Machine-learning estimates, not calculations

1. Zn(0001) on top of TiAl-ended antiperovskite-type Ti$_3$AlN(001): ML-r²SCAN+rVV10 (remark: this method has passed no lab check, and failed one on pairs that react) work of separation 2.1 J m⁻²
2. Ru(10-10) [P6$_3$/mmc] on a CaZnF$_4$(101) [I4$_1$/a] substrate: ML-r²SCAN+rVV10 (remark: this method failed a lab check: work of separation) work of separation 1.17 J m⁻²
3. WC(10-10) [P-6m2] on a CaIn$_2$P$_2$(0001) [P6$_3$/mmc] substrate: ML-r²SCAN+rVV10 (remark: this method failed a lab check: work of separation) work of separation 2.3 J m⁻²
4. PdHg(101) [P4/mmm] on a Ti$_5$Te$_4$(100) [I4/m] substrate: ML-r²SCAN+rVV10 work of separation 0.79 J m⁻²